Compound & Method & Remark & Hole barrier from the first layer into the second layer [eV] \\
\hline
β-Al1.5In0.25Ga0.25O3/β-Al0.75In0.25GaO3 on β-Al1.5Ga0.5O3(010) & an ML model of a dielectric-dependent hybrid + SOC & this method failed a lab check & -0.23 \\